Update: Zn$_{0.86}$Be$_{0.14}$Se ML-estimated total thermal conductivity is 5.1 W m⁻¹ K⁻¹.